Provenance: each value below was estimated by a machine-learned model emulating the named method, and none was calculated or measured. Some random noise has been added.

We consider a pair of adjacent defects in SiGe (F-43m) comprising Bi at a site normally held by Si and the Cr-on-Si substitution, for which the surrogate HSE06 neutral-pair binding energy is 1.4 eV.
Surrogate HSE06 pairwise binding energy for the nearest-neighbour pair of one Zr atom in an interstitial position and a single Ru atom replacing Ge in germanium (remark: all defects neutral): 1.9 eV.
System: Ge at a site normally held by Si at the interface that Si(111) forms with Ti3Pt5 (remark: an idealized interface); functional: surrogate r2SCAN; segregation energy (dopant energy at the best interface site minus that inside the semiconductor): -0.1 eV.
If you need the work of separation after relaxation for Cr(110) bonded to LaOBr(001) (matlockite structure) with a sheet density of 1.1e15 O atoms per cm² in between (remark: this method failed a lab check: a work of adhesion's change between two substrates), surrogate r2SCAN+rVV10 gives about 0.46 J/m2.
